Machine-learning estimates, not calculations

- Fm-3m Ag(110) on Fd-3m Lu2Ti2O7(110): ML-estimated r2SCAN+rVV10 (remark: this method failed a lab check: work of separation) work of separation 0.69 J/m²